Surrogate-model predictions

* 4H-silicon carbide, Sc_Si–Y_Si complex: ML-HSE06 pair binding energy (> 0 is attractive) for Fermi level at the conduction band minimum -0.46 eV